Neural-network predictions for materials that may not exist.

monoclinic LaSc5 (Cm) / ML-r²SCAN / elastic constant (C66): 27.8 GPa
Ti4Zn3Ni (Pmmm) / ML-r²SCAN / elastic constant (C66): 89.0 GPa
Mn8Pt7Si (I4/mmm) / ML-r²SCAN / elastic constant (C66): 87.2 GPa
orthorhombic SrZn2AlIn (Imm2) / ML-r²SCAN / elastic constant (C66): 30.1 GPa
orthorhombic Ga5Pd (Cmmm) / ML-r²SCAN / elastic constant (C66): 22.1 GPa
Sn2SeO3 (Pmn21) / ML-r2SCAN+rVV10 / elastic constant (C66): 53.8 GPa
Pd5Al3 (Pbam) / ML-r²SCAN / elastic constant (C66): 68.2 GPa
tetragonal Ca3VPd4 (P4/mmm) / ML-r²SCAN / elastic constant (C66): 32.0 GPa